{"compound": "Ba3YIn2O4", "space_group": "P-421m, tetragonal", "method": "ML-r²SCAN", "modulus of rigidity (G) [GPa]": 26.9}
{"compound": "amorphous 58In2O3–42Nb2O5 (mol%)", "method": "ML-r2SCAN+rVV10", "remark": "a learned potential made the glass", "formation energy E_f [eV atom⁻¹]": -2.34}
{"compound": "Hf3MgN(010) surface", "space_group": "Cmcm, orthorhombic", "method": "ML-r²SCAN", "vacuum work function [eV]": 3.67}
{"compound": "amorphous Al57Ni43 oxynitride with 31% N", "method": "ML-r2SCAN+rVV10", "remark": "a learned potential made the glass", "Young's modulus E [GPa]": 147}